Note: every value here is a machine-learned estimate of the named method's result; none was calculated or measured. Some random noise has been added.

The value we adopt for the ML-estimated r2SCAN+rVV10 relaxed film-substrate work of separation of RuAl(110) deposited over N at 0.56 monolayer coverage on orthorhombic perovskite-type SrHfO3(001) (remark: this method failed a lab check: a work of adhesion's change between two substrates) is 1.45 J/m2.
As for the nearest-neighbour configuration of a vacancy left by a missing Si atom and Mn at a site normally held by Si in 4H-SiC, the complex binding energy (sum of the two neutral formation energies minus that of the neutral pair) with ML-estimated HSE06 comes out at 1.60 eV.
The binding energy of the added interstitial obtained with ML-estimated HSE06 for the defect in Ge made by adding the Li_i defect to a vacancy whose nearest neighbours include four B (remark: all defects neutral) is 1.8 eV.
Within ML-estimated r2SCAN+rVV10, the relaxed separation work (lower of the values for leaving the impurity on the film or on the substrate) for LaAlO3(11-20) (rhombohedral perovskite structure) covered first with 3.7 atoms/nm² of F and then with V(110) (remark: this method failed a lab check: a work of adhesion's change between two substrates) comes to about 2.2 J/m2.
ML-estimated r2SCAN puts the segregation energy for ErZn12 (relaxed from COD 1524775) on SiGe(110) with an extra Co atom between lattice sites at the interface (remark: an idealized interface) at -0.9 eV.
For the segregation energy (minimum dopant energy over interface sites minus its energy within the semiconductor) of one C atom in place of a host Si atom in the interfacial region of LaSi2 (ThSi2 type)/SiGe(001) (remark: an idealized interface), ML-estimated r2SCAN yields -1.1 eV.
Entry for one Sc atom in place of a host Ge atom paired with Zr occupying one Si site at nearest-neighbour distance in SiGe, ordered as zinc blende (the real alloy is random): ML-estimated HSE06 neutral-state binding energy = 2.30 eV.
The best-site segregation energy (interface minus semiconductor interior) obtained with ML-estimated r2SCAN for interstitial Au at the interface between Hf3Ge2 and Si(001) (remark: an idealized interface) is about -2.4 eV.
Within ML-estimated HSE06, the defect-pair binding energy for the first-neighbour pair formed by Ag substituting for N and a vacant Si site in Si2N2O (Cmc21) (remark: all defects neutral) comes to about 7.09 eV.
The segregation energy (dopant energy at the best interface site minus that inside the semiconductor) that ML-estimated r2SCAN assigns to substitutional S placed at the Zr5Si3-on-Ge(110) interface (remark: an idealized interface) is about -3.01 eV.
If ML-estimated HSE06 is used for the nearest-neighbour pair of interstitial F and Pd substituting for Ge in germanium, the resulting pair binding energy (neutral charge states, negative if unbound) is about 0.9 eV.
Our ML-estimated r2SCAN estimate of the relaxed work of separation (impurity left on the energetically preferred surface) for the Au(111)/Ti-ended Ti2SC(0001) (211 MAX structure) interface after the addition of 1.3e15 atoms/cm² of B (remark: not checked against measurements) is 2.58 J/m2.
We report the ML-estimated HSE06 incremental binding energy (separate cluster and interstitial minus the combined complex, all neutral) for the defect in Si made by adding an interstitial Hf atom to a vacant site bordered by three Zn in substitutional positions as 2.3 eV.
Next is the 1NN complex of N at an interstitial site with Sr on the La sublattice in La2O3, where ML-estimated HSE06 puts the neutral-state binding energy at 0.69 eV.
